Estimated by a model fitted to DFT

diamond-cubic Ge (Fd-3m), vanadium (V, which isn't a vacancy) on Ge's site next to a vacancy of Ge by ML-HSE06 (remark: shallow levels aren't counted) => acceptor level (0/1−) above E_v 0.09 eV
4H-SiC, one Mg atom in place of a host C atom directly beside P at a site normally held by C by surrogate HSE06 => neutral complex dissociation energy 2.24 eV
monoclinic HfO2 (P21/c), Be_Hf-Ti_Hf pair by estimated HSE06 => binding energy (positive if they attract) (Be_Hf(-2) + Ti_Hf(-2) → Be_Hf–Ti_Hf(-4)) -0.53 eV
bixbyite In2O3 (Ia-3), As_In-F_i pair by estimated HSE06 (remark: shallow levels aren't counted) => thermodynamic charge transition level (+2/+1) from the valence band 0.29 eV